A fitted model's guesses for known or invented materials (not simulated directly)

According to ML-r²SCAN, Hg₃MgK₂Se₁₀ (space group P6̄m2) has a longitudinal sound speed of 2.59 km/s.

According to ML-r2SCAN+rVV10, Ca₆KCsSi₂As₂ (space group P2/m) has a longitudinal sound speed of 4.05 km/s.

At the ML-r²SCAN level, Pt13Sn9 (space group C2/m) shows a longitudinal sound speed of 3.86 km/s.

At the ML-r²SCAN level, PdRhCoTi (space group R3̄m) shows a longitudinal sound speed of 5.62 km/s.

According to ML-r²SCAN, MnW₄V₅ (space group P4/mmm) has a longitudinal sound speed of 5.05 km/s.

According to ML-r2SCAN+U, BaSr11Fe8O24 (space group P4mm) has a longitudinal sound speed of 6.24 km/s.

According to ML-r²SCAN, Cr₂Rh₂Ce (space group I4/mmm) has a longitudinal sound speed of 4.45 km/s.

At the ML-r²SCAN level, Sn₂Ni₃Mg₆P₅ (space group Cmcm) shows a longitudinal sound speed of 5.51 km/s.